Predictions of a model fitted to DFT for possibly hypothetical materials (not calculations).

| crystal | symmetry | theory | refractive index at long wavelengths |
|---|---|---|---|
| RaPa2SiGeF18 | P21/m | ML-r²SCAN+rVV10 shifted to the HSE06 gap | 1.558 |
| BeHgSn$_{2}$As$_{4}$ | I$\bar{4}$ | ML-r²SCAN shifted to the HSE06 gap | 3.79 |
| Cs$_{6}$Cd$_{6}$Te$_{11}$ | P1 | ML-r²SCAN+rVV10 shifted to the HSE06 gap | 2.44 |
| GaCr(ScO$_{3}$)$_{2}$ | R$\bar{3}$ | ML-r²SCAN+U shifted to the HSE06 gap | 2.04 |
| Bi$_{3}$ScSe$_{6}$ | R$\bar{3}$ | ML-r²SCAN+rVV10 shifted to the HSE06 gap | 3.40 |
| RaSnO3 | R-3m | ML-r²SCAN shifted to the HSE06 gap | 1.97 |
| Si$_{18}$Cl$_{10}$F$_{4}$ | P$\bar{1}$ | ML-r²SCAN+rVV10 shifted to the HSE06 gap | 2.39 |
| KGaI4 | Pna21 | ML-r²SCAN+rVV10 shifted to the HSE06 gap | 1.96 |
| NaTl$_{3}$(PO$_{4}$)$_{2}$ | P$\bar{3}$m1 | ML-r²SCAN shifted to the HSE06 gap | 1.90 |
| CsSbB$_{2}$O$_{6}$ | Cc | ML-r²SCAN shifted to the HSE06 gap | 1.69 |
| SrCu(CO3)F2 | P63/m | ML-r²SCAN shifted to the HSE06 gap | 1.65 |
| C$_{8}$H$_{15}$Mg$_{9}$O$_{2}$Ta | P2$_{1}$ | ML-r²SCAN+rVV10 shifted to the HSE06 gap | 1.89 |
| BaAgCuS$_{2}$ | Cmme | ML-r²SCAN+rVV10 shifted to the HSE06 gap | 2.52 |
| C$_{15}$H$_{18}$N$_{2}$O$_{4}$S | P$\bar{1}$ | ML-r²SCAN+rVV10 shifted to the HSE06 gap | 1.77 |
| AgRu(PO4)2 | C2/m | ML-r²SCAN+U shifted to the HSE06 gap | 2.43 |
| SrGeIrO$_{6}$ | P312 | ML-r²SCAN shifted to the HSE06 gap | 2.35 |
| GdHBrF | R$\bar{3}$m | ML-r²SCAN+rVV10 shifted to the HSE06 gap | 1.91 |
| Mg$_{14}$MnVO$_{16}$ | Pmmm | ML-r²SCAN+U shifted to the HSE06 gap | 1.75 |
| MgYO(BO$_{3}$) | Pnma | ML-r²SCAN shifted to the HSE06 gap | 1.72 |
| Sr(O$_{2}$)F | Cm | ML-r²SCAN shifted to the HSE06 gap | 1.64 |
| CaHAt | P-1 | ML-r²SCAN shifted to the HSE06 gap + spin-orbit coupling | 2.17 |
| Fr$_{4}$KLiGa$_{2}$F$_{12}$ | R$\bar{3}$m | ML-r²SCAN shifted to the HSE06 gap | 1.529 |
| CaGeSi3O9 | P-6c2 | ML-r²SCAN shifted to the HSE06 gap | 1.63 |
| RbDyTe2 | R-3m | ML-r²SCAN+rVV10 shifted to the HSE06 gap | 2.45 |